Surrogate-model predictions

ML-estimated HSE06 run on InGaZnO4 (P2/m), La on In's site next to interstitial Li, an ordered alloy finished: binding energy of the complex (EF at the CBM, isolated defects minus complex) = 0.1 eV
ML-predicted HSE06 run on 3C-silicon carbide, S_C–Ge_C pair finished: binding energy of the complex (neutral defects, isolated defects minus complex) = -0.11 eV
estimated HSE06 run on monoclinic hafnia, W_Hf–Fe_Hf pair finished: binding energy of the complex ((Fe_Hf–W_Hf)⁰ from Fe_Hf⁻ + W_Hf⁺, isolated defects minus complex) = 0.54 eV
ML-HSE06 run on wurtzite AlN (P63mc), Cl on N's site next to interstitial Al finished: binding energy of the complex (EF at midgap, isolated defects minus complex) = -2.49 eV
ML-estimated HSE06 run on β-silicon nitride, Vac_Si–Na_Si pair finished: binding energy of the complex (neutral defects, isolated defects minus complex) = 3.13 eV
ML-predicted HSE06 run on 2H-MoS2 (P63/mmc), Ga on Mo's site next to N on S's site finished: binding energy of the complex ((Ga_Mo–N_S)⁰ from Ga_Mo⁰ + N_S⁰, isolated defects minus complex) = 0.35 eV
ML-HSE06 run on α-quartz silica (P3221), P_Si–P_O pair finished: binding energy of the complex (neutral defects, isolated defects minus complex) = 4.78 eV
estimated HSE06 run on HfSiO4 (I41/amd), Mn on Si's site next to Re on Hf's site finished: binding energy of the complex ((Mn_Si–Re_Hf)⁴⁻ from Mn_Si²⁻ + Re_Hf²⁻, isolated defects minus complex) = -0.11 eV
ML-estimated HSE06 run on C (Fd-3m), Be on C's site next to interstitial vanadium (V, which isn't a vacancy) finished: binding energy of the complex ((Be_C–vanadium_i)⁰ from Be_C⁻ + vanadium_i⁺, isolated defects minus complex) = 4.81 eV
estimated HSE06 run on zinc oxide, Lu_Zn–As_O pair finished: binding energy of the complex ((As_O–Lu_Zn)²⁺ from As_O⁺ + Lu_Zn⁺, isolated defects minus complex) = -0.37 eV
ML-estimated HSE06 run on Si2N2O (Cmc21), Se on N's site next to interstitial F finished: binding energy of the complex (EF at midgap, isolated defects minus complex) = 1.52 eV
ML-estimated HSE06 run on 2H-tungsten diselenide, Vac_W–Ti_W pair finished: binding energy of the complex ((Ti_W–Vac_W)⁰ from Ti_W⁰ + Vac_W⁰, isolated defects minus complex) = 0.89 eV
ML-HSE06 run on silicon, interstitial vanadium next to interstitial carbon finished: binding energy of the complex (EF at the CBM, isolated defects minus complex) = 2.24 eV
ML-estimated HSE06 run on zincblende SiGe (F-43m), N_i–Sn_Ge pair, an ordered alloy finished: binding energy of the complex (EF at the CBM, isolated defects minus complex) = 0.08 eV
estimated HSE06 run on monoclinic zirconium dioxide (P21/c), K_i–Se_O pair finished: binding energy of the complex ((Se_O–K_i)⁵⁺ from Se_O⁴⁺ + K_i⁺, isolated defects minus complex) = -0.33 eV
ML-HSE06 run on wurtzite GaN (P63mc), Lu on Ga's site next to Y on Ga's site finished: binding energy of the complex ((Lu_Ga–Y_Ga)⁰ from Lu_Ga⁰ + Y_Ga⁰, isolated defects minus complex) = -0.07 eV